Estimates for ideal, clean interfaces

TlInS2 (10-10) (P6_3/mmc) covered by Rh (110) (Fm-3m) / ML-estimated r2SCAN+rVV10 (remark: this method failed a lab check: work of separation) / work of separation: 2.17 J/m²
HfB12 (110) (Fm-3m) covered by V (100) (Im-3m) / ML-estimated r2SCAN+rVV10 / work of separation: 6.9 J/m²